At the ML-DFT (r2SCAN) level, CaSeO$_3$ in P2$_1$, #4 shows an electron effective mass of 2.7 m_e.

According to ML-DFT (r2SCAN), a largely disordered IrSc gate on a-ZrO$_2$ (remark: a learned potential made the glass) has a unrelaxed work of separation of 4.8 J/m².

According to ML-DFT (r2SCAN), Sc2NiGa5 in I4/mmm has a shear modulus of 62 GPa.

According to ML-r2SCAN with HSE06 band edges, a F interstitial in Al$_2$Cu$_3$F$_{12}$ in Pnnm, #58 (remark: further charges may be stable) has a transition level above valence band (0/-1) of 2.2 eV.

At the ML-r2SCAN+rVV10 level, a-W$_{0.55}$Mg$_{0.45}$O$_{2.1}$ (remark: a learned potential made the glass) shows a formation energy of -2.5 eV/atom.

According to ML-DFT (r2SCAN), ruthenium in gold at 700 K has a free energy of segregation to grain boundaries of -0.1 eV.

At the ML-r2SCAN+rVV10 with HSE06 band edges level, Pb(111) on LaInO3(001) (orthorhombic perovskite structure) shows an electron barrier of 1.5 eV.

At the ML-r2SCAN+rVV10 level, monolayer ZrS2 on Mg(10-10) shows a unrelaxed work of separation of 1.1 J/m².